Approximate values from a learned model for possibly hypothetical materials (not first-principles results)

* MnTiGe<sub>2</sub> (space group Cm), Ge<sub>i</sub> diffusion, path: the easiest: ML-r²SCAN on a learned potential's paths activation barrier for hopping 0.34 eV
* Al<sub>0.1875</sub>Ga<sub>0.8125</sub>As/Ge heterojunction, strained to GaAs (001): ML-HSE06 with spin–orbit coupling (remark: this method failed a lab check) CBM of Ge relative to Al<sub>0.1875</sub>Ga<sub>0.8125</sub>As -0.10 eV
* YGaO<sub>3</sub>/NaNbO<sub>3</sub> heterojunction, strained to SrTiO<sub>3</sub> (001): an ML model of a dielectric-dependent hybrid with spin–orbit coupling (remark: this method failed a lab check) CBM of NaNbO<sub>3</sub> relative to YGaO<sub>3</sub> -2.48 eV
* Ge/Si<sub>0.03125</sub>Ge<sub>0.96875</sub> heterojunction, strained to ZnSe (001): ML-HSE06 with spin–orbit coupling (remark: this method failed a lab check) CBM of Si<sub>0.03125</sub>Ge<sub>0.96875</sub> relative to Ge 0.02 eV
* RbAsN<sub>2</sub> (space group I-42d), (110) face: ML-DFT-r2SCAN valence band maximum below the vacuum level 4.26 eV
* Si<sub>8</sub>Sn<sub>30</sub>Te<sub>62</sub> glass: ML-DFT-r2SCAN (remark: a learned potential made the glass) static dielectric constant ε<sub>0</sub> 33.5
* ZrLiSbS<sub>4</sub> (space group Imma): ML-HSE06, on the structure from r²SCANh high-frequency dielectric constant (HSE06) 7.96
* La<sub>2</sub>SbSe (space group Pmma), (001) face: ML-r²SCAN+rVV10 surface energy 0.74 J m⁻²
* crystalline Mo<sub>3</sub>HfN<sub>4</sub>/a-Al<sub>2</sub>O<sub>3</sub> stack: ML-DFT-r2SCAN (remark: a learned potential made the glass; this method failed a lab check) effective work function (EWF) 3.45 eV
* W<sub>2</sub>BiAgO<sub>8</sub> (space group C2/m), F replacing O (F<sub>O</sub>): an ML model of the study of a defect (r²SCAN, against HSE06's band edges, with one trapped carrier's self-interaction removed) (remark: further charges may be stable) ΔE<sub>f</sub> of the defect at midgap under optimal growth conditions for its formation 0.65 eV
* CuRuPd<sub>4</sub> (space group P6/mmm): ML-DFT-r2SCAN predicted bandgap energy 0.00 eV
* TiO<sub>2</sub>-La<sub>2</sub>O<sub>3</sub>-Lu<sub>2</sub>O<sub>3</sub> glass (25.5 mol% La<sub>2</sub>O<sub>3</sub> and 12.4 mol% Lu<sub>2</sub>O<sub>3</sub>, balance TiO<sub>2</sub>): ML-r²SCAN+rVV10 (remark: a learned potential made the glass) formation energy per atom (E<sub>form</sub>) -3.62 eV per atom